Read every value below as a machine-learned estimate of what the stated method would give, not as a calculation or measurement. Some random noise has been added.

Property: dopant segregation energy (best interface site relative to the semiconductor interior, negative if the interface is preferred); system: an interface between CaSi (CrB type) and Ge(110) containing an interstitial Sc atom (remark: an idealized interface); surrogate r2SCAN value: -1.06 eV.
System: an extra Au atom between lattice sites sitting between the CuSe2 (relaxed from COD 4105298) film and the Ge(111) surface (remark: an idealized interface); functional: surrogate r2SCAN; energy of segregation (dopant at the optimal interface site minus dopant in the semiconductor): about -2.2 eV.
Estimated segregation energy (best interface site versus semiconductor bulk, negative values favour pile-up) for the VSi2 (CrSi2 type)/Ge(110) heterointerface hosting a single Si atom replacing Ge (remark: an idealized interface) (surrogate r2SCAN): about -0.1 eV.
Next is substitutional In on the Ge site at the interface of Ge(001) with an overlayer of FeGe (remark: an idealized interface), where surrogate r2SCAN puts the interface segregation energy at -0.8 eV.
This section concerns the Al-on-Si substitution located at the Si(001)/PtZn boundary (remark: an idealized interface), whose bulk-to-interface transfer energy (dopant energy at the best interface site minus that in the semiconductor) in surrogate r2SCAN is about -2.0 eV.
For Mg on the Si sublattice at the buried interface of PdGa5 (relaxed from COD 1522867)-covered Si(110) (remark: an idealized interface), the surrogate r2SCAN interfacial dopant segregation energy is about -2.02 eV.
At the surrogate r2SCAN level, the segregation energy (final minus initial energy as the dopant leaves the semiconductor interior for the best interface site) for the vanadium interstitial at the boundary between Si(110) and a film of HfGe (remark: an idealized interface) is about -2.72 eV.
When a single Mn interstitial at the V3Si (A15)/Ge(001) interface (remark: an idealized interface) is treated with surrogate r2SCAN, the dopant segregation energy is -3.62 eV.
The surrogate r2SCAN prediction for the dopant segregation energy of an interstitial Fe atom placed at the PtSi-on-SiGe(110) interface (remark: an idealized interface) is about -1.3 eV.
